KScHBP2O9 in P-1 by ML-r²SCAN => high-frequency dielectric constant ε_∞ 2.6
Lu7Bi8AlO32 in C2 by ML-r²SCAN => high-frequency dielectric constant ε_∞ (r2SCAN) 5.3
beta-barium metaphosphate by ML-r²SCAN => high-frequency dielectric constant ε_∞ (r2SCAN) 2.6
Yb2PdH4 in C2/c by ML-HSE => high-frequency dielectric constant ε_∞ 9
SrAg4W3O12 in Fd-3m by ML-r²SCAN => high-frequency dielectric constant ε_∞ (r2SCAN) 4.9
Rb3IO5 in P4/nmm by ML-r2SCANh => high-frequency dielectric constant ε_∞ 2.6
BaSr3OTe3 in P4/nmm by ML-r2SCAN and HSE06 => high-frequency dielectric constant ε_∞ 5.0
Ba5Au2O8 in I4/mmm by ML-r2SCAN+U and HSE06 => high-frequency dielectric constant ε_∞ 4.3